Cu(100) [Fm3̄m]/Sr₃SiO(121) [Imma] stack; ML-r²SCAN+rVV10 with HSE06 band edges (remark: this method failed a lab check); electron injection barrier: 0.72 eV
AuZn(100) [Pm3̄m]/ZrO₂(100) [Pca2₁] stack; ML-r²SCAN+rVV10 with HSE06 band edges (remark: this method failed a lab check); electron injection barrier: 0.97 eV
Ti₆O(101̄0) [P3̄1c]/MgAl₂O₄(110) [Fd3̄m] stack; ML-r²SCAN+rVV10 with HSE06 band edges (remark: this method failed a lab check); electron injection barrier: 2.49 eV
FeRh(110) [Pm3̄m]/SrCu₂O₂(100) [I4₁/amd] stack; ML-r²SCAN+rVV10 with HSE06 band edges (remark: this method failed a lab check); electron injection barrier: 1.66 eV
SrHg(110) [Pm3̄m]/RbSmSe₂(101̄4) [R3̄m] stack; ML-r²SCAN+rVV10 with HSE06 band edges (remark: this method failed a lab check; 4f levels left out); electron injection barrier: 0.31 eV
P6/mmm AlB2(10-11) on I-42d CdSnP2(100); ML-r²SCAN+rVV10 with HSE06 band edges (remark: this method failed a lab check); electron injection barrier: 0.40 eV
R-3m PtCoO2(0001) on F-43m GaP(100); ML-r²SCAN+rVV10 with HSE06 band edges (remark: this method failed a lab check); electron injection barrier: 1.43 eV
Ir(100) [Fm3̄m]/AlN(112̄0) [P6₃mc] stack; ML-r²SCAN+rVV10 with HSE06 band edges (remark: this method failed a lab check); electron injection barrier: 3.21 eV